Estimated by a model fitted to DFT

Within surrogate DFT-HSE06, Be on Al's site next to Lu on Al's site in wurtzite AlN (P63mc) is found to have a complex binding energy (($\mathrm{Be_{Al}}$–$\mathrm{Lu_{Al}}$)[−] formed from $\mathrm{Be_{Al}}$[−] + $\mathrm{Lu_{Al}}$[0], positive means attraction) of 0.17 eV.

$\mathrm{Va_{Si}}$-mediated $\mathrm{N_{Si}}$ diffusion in 3C-silicon carbide (neutral charge state) was studied in ML-DFT-r2SCAN, where its migration barrier equals 6.26 eV.

The Li-Se pair ($\mathrm{Li_{i}}$–$\mathrm{Se_{As}}$) in cubic gallium arsenide was studied in estimated DFT-HSE06, where its complex binding energy (($\mathrm{Se_{As}}$–$\mathrm{Li_{i}}$)[2+] formed from $\mathrm{Se_{As}}$[+] + $\mathrm{Li_{i}}$[+], positive means attraction) equals -0.42 eV.

Within estimated DFT-HSE06, the P-Ga pair (PO–GaAl) in α-alumina (remark: shallow levels aren't counted) is found to have a charge-state transition level (0/−) referenced to the VBM of 3.54 eV.